Note: every value here is a machine-learned estimate of the named method's result; none was calculated or measured. Some random noise has been added.

The estimated r2SCAN prediction for the relaxed film-substrate work of separation of the Co(0001)/Ta-ended tungsten carbide-type TaN(10-11) junction incorporating H at 12.7 atoms per nm² (remark: not checked against measurements) is 3.02 J/m2.
Going by estimated r2SCAN, the interfacial segregation energy (energy at the preferred interface site, taking the semiconductor interior as zero) for a single B atom replacing Si at the interface that Si(001) forms with TiPdGe (remark: an idealized interface) should be -0.50 eV.
For the 1NN complex of Co substituting for Ge with W occupying one Ge site in SiGe, the neutral-pair binding energy (positive when the pair is more stable than its separate neutral parts) at the estimated HSE06 level of theory is 0.2 eV.
Question: For one Al atom in an interstitial position at the interface that Si(001) forms with amorphous Al2Hf2O7 (remark: an idealized interface; a learned potential made the glass), what is the segregation energy in estimated r2SCAN? Answer: about -3.08 eV.
For interstitial Zn sitting between the Ni3Ge film and the Si(001) surface (remark: an idealized interface), estimated r2SCAN gives the interfacial segregation energy (energy at the preferred interface site, taking the semiconductor interior as zero) as about -1.2 eV.
The value we adopt for the estimated HSE06 pair dissociation energy (energy needed to split the neutral pair into isolated neutral defects) of the first-neighbour pair formed by the Cr interstitial and an interstitial Fe atom in wurtzite GaN is 1.6 eV.
Applied to the nearest-neighbour pair of Al at an interstitial site and interstitial N in zinc-blende CdTe, estimated HSE06 gives the neutral binding energy (referenced to the two isolated neutral defects, positive if pairing is favoured) as about 3.3 eV.
The predicted pair binding energy for an extra W atom between lattice sites as a nearest neighbour of the Li interstitial in SiGe, ordered as zinc blende (the real alloy is random) (remark: all defects neutral), using estimated HSE06, is 0.72 eV.
The estimated r2SCAN number for the interface segregation energy (lowest-energy interface site minus semiconductor bulk site) of the Sc_i defect in the interfacial region of Cd/Si(110) (remark: an idealized interface) is -2.07 eV.
For the Li_i defect adjacent to a single Pd atom replacing Si in SiGe (F-43m), estimated HSE06 gives the binding energy (separated minus paired, all defects neutral) as 1.7 eV.
The work of separation (relaxed, with the impurity staying on whichever surface gives the lower energy) obtained with estimated r2SCAN+rVV10 for Al-ended Ti3AlC2(0001) (312 MAX structure) covered first with 14.1 atoms of C per square nanometre and then with Ir(111) (remark: this method has passed no lab check, and failed one on pairs that react) is 1.9 J/m2.
Property: work of separation; system: an overlayer of Rh(001) on In2O3(110) (bixbyite structure) with F impurities at 3.4e14 cm⁻² at the buried interface (remark: this method failed a lab check: a work of adhesion's change between two substrates); estimated r2SCAN+rVV10 value: 1.74 J/m2.
In estimated HSE06, the neutral-pair binding energy (positive when the pair is more stable than its separate neutral parts) associated with In0.5Ga0.5As, with In and Ga in alternate (001) planes (the real alloy is mostly random) with a single Ni atom replacing In sitting right next to the Fe-on-In substitution is about 0.2 eV.
The table lists the estimated r2SCAN+rVV10 relaxed separation energy per unit area for Pt(111) bonded to andalusite-type Al2SiO5(101) with H at 0.92 monolayer coverage in between (remark: this method failed a lab check: a work of adhesion's change between two substrates) as 0.53 J/m².
